Estimates, from a fitted model

Columns: ML-estimated band gap [electron-volts]; ML-estimated melting point [K]
Fe$_{1.32}$Si$_{1.68}$O$_4$ is 3.5 1446
Rb$_2$S$_4$SnAu$_2$ is 2.8 950
Ag$_{0.645}$Ga$_{0.615}$Ge$_{0.076}$Sn$_{0.304}$Se$_2$ (I$\bar{4}$2d) is 1.6 995
orthorhombic NbRb₂KS₄ (Fddd) is 3.1 1086
Zn$_7$GeS$_5$I is 2.5 1424
Na$_{0.5}$Ge$_{0.99}$Sn$_{0.01}$Pb$_{1.75}$S$_4$ is 2.0 1015
I15InIr2K4 is 1.6 671
AgIn0.8La0.2Te2 is 0.8 1053
La$_{0.95}$Nd$_{0.05}$As is 0.45 2154
Ba$_4$Hf$_{0.6}$Pt$_{2.4}$O$_{10}$ is 2.2 1817
PdPt$_{0.9}$Ni$_{0.1}$S$_2$ is 0.8 1321
TiCo$_{0.66}$Ni$_{0.34}$O$_3$ is 2.2 1756
Rb$_3$Pr$_3$P$_4$S$_{15.85}$Se$_{0.15}$ is 3.0 1159
InSb$_{0.49}$As$_{0.51}$ is 0.13 945
Sn$_4$TeSe$_6$ is 0.8 887
BiPbI$_5$ is 1.8 681
Cs$_6$NaScS$_5$O$_{20}$ is 6.0 1043
Na$_2$ZnSe$_2$O$_8$ is 4.5 854
Ba$_3$Sc$_2$F$_{11.95}$Cl$_{0.05}$ is 8.5 1195
V$_{0.4}$Si$_{0.6}$Br$_2$ is 2.5 720
NaSc(SO3)2 is 5.7 1030
Ba$_2$GeTe$_2$S$_2$ is 1.7 1355
DyAs3Cl18 is 3.2 366
NaY2BiO5 is 3.4 1701
TbSe$_{1.8}$O$_{0.2}$ is 1.1 1644
NaCdP is 1.1 1144
Na$_9$Al$_3$P$_3$N$_{11}$ is 3.5 1400
Sr2LuSbO6 is 4.1 2499
ZnHg3(OI2)2 is 2.4 706
Ba$_{0.92}$Sr$_{0.08}$S is 3.7 2196
Ca$_3$MnCuSi$_2$O$_9$ is 3.0 1696
ZnCl$_{3.8}$Sb$_{0.2}$ is 3.1 437